Within ML-r2SCAN+rVV10, Zr(0001) on Ti-ended Ti3AlC2(0001) (312 MAX structure) (remark: this method failed a lab check) is found to have a W_sep of 3.90 J/m^2.
The (10-1) surface plane of Zn8Ge4Si4SbP15 (space group P1) was studied in ML-DFT (r2SCAN), where its surface formation energy equals 0.92 J/m^2.
the InGaAs (In content 50%)–InAlAs (In content 68.75%) heterointerface on a (110) GaAs substrate was studied in ML-HSE06 with spin–orbit coupling (remark: this method failed a lab check), where its Ec(In0.6875Al0.3125As) - Ec(In0.5Ga0.5As) equals 0.13 eV.
Within ML-r2SCAN+rVV10, C4H5AgSi4O3 (space group P21) is found to have a hole mass of 2.93 m0.
Within ML-DFT (r2SCAN), the (001) surface plane of Sc4In2N5F21 (space group P-1) is found to have an ionisation energy of 8.06 eV.
the β-Al0.75In0.5Ga0.75O3–β-Ga2O3 heterointerface on a (010) β-Al0.25Ga1.75O3 substrate was studied in an ML model of a dielectric-dependent hybrid with spin–orbit coupling (remark: this method failed a lab check), where its Ev(β-Al0.75In0.5Ga0.75O3) - Ev(β-Ga2O3) equals 0.08 eV.
BaSrAl4O8 (space group P-3m1) was studied in ML-hybrid DFT (HSE06), where its optical dielectric constant equals 2.81.
Bromine incorporated on the oxygen sublattice in strontium tungstate (space group P4/nbm) was studied in ML-hybrid DFT (HSE06) (remark: further charges may be stable), where its charge-state transition level (1+/0) referenced to the VBM equals 3.62 eV.